Approximate values from a learned model.

Bi (R-3m), dilute La impurity; ML-r²SCAN+rVV10; heat of solution ΔH_sol from the pure element: -1.31 eV